Machine-learning estimates for materials that may not exist.

| Crystal | Space group | Functional | Estimated band gap with spin-orbit coupling [eV] |
|---|---|---|---|
| MnRh$_6$Pt | P4/mmm, #123 | ML-r2SCAN meta-GGA | 0.00 |
| Cu2ZnGeTeSe3 | P1 | ML-HSE06+D3 | 0.83 |
| Ge$_8$H$_{10}$O$_8$P$_2$U | P2$_1$/c, #14 | ML-HSE06 hybrid DFT | 2.84 |
| BaTiSi$_2$O$_7$ | P4bm, #100 | ML-HSE06 hybrid DFT | 5.73 |